Machine-learning estimates (not calculations):

We ran ML-HSE06+SOC on the GaSb–Al0.9375Ga0.0625As0.3125Sb0.6875 heterointerface, (001) orientation, at the in-plane lattice constant of GaP (remark: this method failed a lab check) and found that its VBO (GaSb relative to Al0.9375Ga0.0625As0.3125Sb0.6875) is 0.74 eV.

We ran ML-HSE06+SOC on the InGaAs (In content 37.5%)–InGaP (In content 87.5%) heterointerface, (001) orientation, at the in-plane lattice constant of GaSb (remark: this method failed a lab check) and found that its VBO (In0.375Ga0.625As relative to In0.875Ga0.125P) is 0.39 eV.

When the InP–GaAsSb (Sb content 62.5%) heterointerface, (110) orientation, at the in-plane lattice constant of In0.3125Al0.25Ga0.4375As is calculated with ML-HSE06+SOC (remark: this method failed a lab check), the VBO (InP relative to GaAs0.375Sb0.625) is -0.98 eV.

When the In0.5625Al0.1875Ga0.25As–InAlAs (In content 68.75%) heterointerface, (001) orientation, at the in-plane lattice constant of InP is calculated with ML-HSE06+SOC (remark: this method failed a lab check), the VBO (In0.5625Al0.1875Ga0.25As relative to In0.6875Al0.3125As) is 0.01 eV.

We ran ML-HSE06+SOC on the InAlAs (In content 50%)–AlAsSb (Sb content 50%) heterointerface, (001) orientation, at the in-plane lattice constant of InP (remark: this method failed a lab check) and found that its VBO (In0.5Al0.5As relative to AlAs0.5Sb0.5) is -0.26 eV.

We ran ML-HSE06+SOC on the InAlAs (In content 81.25%)–InAsP (P content 75%) heterointerface, (110) orientation, at the in-plane lattice constant of InP (remark: this method failed a lab check) and found that its VBO (In0.8125Al0.1875As relative to InAs0.25P0.75) is 0.29 eV.

We ran ML-HSE06+SOC on AlSb/InAs0.875Sb0.125 on GaSb(110) (remark: this method failed a lab check) and found that its VBO (AlSb relative to InAs0.875Sb0.125) is 0.08 eV.

We ran ML-HSE06+SOC on the GeSn (Sn content 12.5%)–ZnCdSe (Zn content 81.25%) heterointerface, (001) orientation, at the in-plane lattice constant of AlAs (remark: this method failed a lab check) and found that its VBO (Ge0.875Sn0.125 relative to Zn0.8125Cd0.1875Se) is 1.65 eV.